| Formula | Space group | Case | Functional | Remark | Result |
|---|---|---|---|---|---|
| orthorhombic MnCoMoO4 | Fmm2 | Mn_Co + Co_Mn antisite pair, charge: 0 | ML-r2SCAN+U | - | energy cost of swapping two nearby atoms 0.2 eV |
| cubic Mn2VFe | Fm-3m | neutral vacancy on the manganese sublattice, Mn-rich | ML-DFT-r2SCAN | - | formation energy 1.9 eV |
| NiSi2 on top of Ge(111) | - | - | ML-r2SCAN with HSE06 band edges | this method failed a lab check | n-SBH 0.6 eV |
| monoclinic V2SeO8 | Cm | V/Se site exchange, charge: 0 | ML-DFT-r2SCAN | - | energy cost of swapping two nearby atoms -0.1 eV |
| trigonal Sc3AlP | P3m1 | - | ML-DFT-r2SCAN | - | formation energy from the elements -0.8 eV/atom |
| RuAl(110)/La-terminated X1 oxyorthosilicate-structured La2SiO5(010) stack | - | - | ML-r2SCAN+rVV10 | this method failed a lab check | work of separation 1.1 J m-2 |
| CoTiF6 | Fm-3m | (100) surface | ML-DFT-r2SCAN | - | ionization potential 6.8 eV |
| tetragonal PdSe(001)/cubic BaSnO3(110) heterojunction | - | - | ML-r2SCAN+rVV10 with HSE06 band edges | - | valence band offset (PdSe relative to BaSnO3) 2.1 eV |
| monoclinic LiMnInBr4 | P2/c | - | ML-DFT-HSE06 | - | optical permittivity ε_opt 3.7 |
| cubic NiCo2S4 | Fd-3m | - | ML-DFT-r2SCAN | - | electrical resistivity at 300 K 47 uOhm cm |
| crystalline Ti3AlC4/amorphous HfO2 interface | - | - | ML-DFT-r2SCAN | a learned potential made the glass | rigid work of separation 3.6 J m-2 |
| rhombohedral Rb3K3HgF8 | R-3m | - | ML-DFT-r2SCAN | - | modulus of rigidity 13 GPa |